According to ML-DFT-r2SCAN, dilute-limit Al incorporation in Ti in #194 has a dissolution energy from the elemental solute of -1.01 eV.
According to ML-r2SCAN+rVV10 with HSE06 band edges, tetragonal SnO2 (100) deposited on tetragonal KGa3 (112) has a VBM of the film relative to the substrate of -3.37 eV.
At the ML-DFT-r2SCAN level, Rb2GdYO4 in P-3m1 shows an electron effective mass of 0.69 m₀.
According to ML-DFT-r2SCAN, largely disordered Zr3Cr on HfO2, with 2 O/nm² at the interface (remark: a learned potential made the glass; this method failed a lab check) has a Φm,eff of 3.56 eV.